Approximate values: calculated results with some random noise added.

Note that the approximate r²SCAN+rVV10 work of separation for Au(001) bonded to spinel-structured MgAl$_2$O$_4$(001) (remark: this method failed a lab check: a work of adhesion's change between two substrates) is 0.41 J/m².
What does approximate r²SCAN+rVV10 give for the work of separation of CuZn(110) bonded to HfO$_2$(100) (polar orthorhombic hafnia type) (remark: this method failed a lab check: a work of adhesion's change between two substrates)? about 1.07 J/m².
System: the V$_\text{Hf}$–H$_\text{i}$ center in HfO$_2$ (Pca2$_1$); functional: approximate HSE06; transition level below conduction band (-1/-3): about 4.24 eV.
The approximate HSE06 value of the transition level above valence band (+1/-1) for P on Si's site next to a vacancy of O in HfSiO4 (I41/amd) is about 5.99 eV.
Turning to the La$_2$Hf$_2$O$_7$(110)/PbSe(110) heterointerface, the approximate r²SCAN+rVV10 with HSE06 band edges valence offset (film less substrate) amounts to -1.5 eV.
We report the approximate r²SCAN+rVV10 with HSE06 band edges electron barrier for P-6m2 WC(10-10) on P63mc CdSe(11-20) (remark: this method failed a lab check: a barrier's change between two metals on one substrate) as about 0.38 eV.
Within the approximate dielectric-dependent hybrid + spin-orbit coupling approximation, the electron barrier from the first layer into the second for SrTiO3/AgNb0.75Sb0.25O3 on AgNb0.75Sb0.25O3(001) (remark: this method failed a lab check: barrier for electrons) takes the value about -0.95 eV.
For Mg migration by the interstitial mechanism in CaF2 (Fm-3m, fluorite-type, charge +2), approximate HSE06 gives the migration barrier (in all three dimensions) as about 2.09 eV.
Using approximate r2SCAN, we find that the lowest energy found relative to the nearest pair (charge +1, 4.75 Å apart) for the N$_\text{O}$–V$_\text{O}$ center in baddeleyite (ZrO$_2$) is about 0.41 eV.
In the approximate r2SCAN description of the O$_\text{As}$–V$_\text{As}$ center in cubic GaAs (remark: the host may rearrange around O_As–v_As(+2); the host may rearrange around O_As–v_As(0); O_As–v_As can rearrange into a lower defect), the transition level above valence band (+2/0) is -0.22 eV.
With exchange and correlation described by approximate r2SCAN, the metastable transition level above valence band (0/-1) for the Cl$_\text{Se}$–V$_\text{Se}$ center in zinc-blende ZnSe (remark: the host may rearrange around Cl_Se–v_Se(0); the host may rearrange around Cl_Se–v_Se(-1)) is about 1.48 eV.
The approximate HSE06 + spin-orbit coupling functional places the electron barrier from the first layer into the second for the In$_{0.5}$Al$_{0.5}$As–InAs$_{0.375}$P$_{0.625}$ heterointerface, (001) orientation, at the in-plane lattice constant of InP at about -0.52 eV.
Here the transition level below conduction band (+7/+5) for the S$_\text{O}$–H$_\text{i}$ center in monoclinic HfO$_2$ (P2$_1$/c) (remark: S_O–H_i(+7) is lower with its parts further apart; S_O–H_i(+7) may not be converged; S_O–H_i(+5) may not be converged; a level of S_O–H_i may be missing) is given by approximate HSE06 as about 5.23 eV.
The approximate r2SCAN result for the lowest energy found relative to the nearest pair (charge 0, 2.99 Å apart) of the Mg$_\text{B}$–O$_\text{N}$ center in BN (F$\bar{4}$3m) is about 1.20 eV.
The entry for Si-site P at the junction of amorphous Ti$_{0.50}$(Si,Ge)0.50 with Si$_{0.5}$Ge$_{0.5}$ (wide sample no. 3, plane 5, site no. 3, local environment: 1 Ge, 3 Si) records the approximate r²SCAN (VASP, relaxed) shift of the electron barrier as about -0.47 eV.
With exchange and correlation described by approximate r2SCAN, the upper bound on the migration barrier (in all three dimensions) for vacancy-mediated beryllium diffusion on the yttrium sublattice in rhombohedral YOF (R$\bar{3}$m, q = -4) (remark: The guest and the vacancy have formal charges of one sign, so they may repel, and be kept together only by the definition; The lowest form's or the saddle's largest moves, in the smaller cell and then in HSE06, add up to over 0.8 Å, so HSE06's value is less sure) is about 3.4 eV.
